Learned estimates of DFT results for real and hypothetical materials (not first-principles results):

We ran ML-r2SCAN on Cu2 Sn1 Y2 in Cmmm and found that its reflectivity at 550 nm is 46 %.
When Ba2Pt6GaSn in P-62m is calculated with ML-r2SCAN, the reflectivity at 550 nm is 52 %.
When Ag3 Mg2 Pd3 in Pmmm is calculated with ML-r2SCAN, the reflectivity at 550 nm is 62 %.
We ran ML-r2SCAN on Ni3P in Pmmn and found that its reflectivity at 550 nm is 53 %.